Surrogate-model predictions

According to surrogate HSE06, a complex of lanthanum in place of one hafnium atom and sulfur replacing an oxygen atom in HfO2 (Pca21) has a binding energy (positive if they attract) (between neutral defects) of 1.36 eV.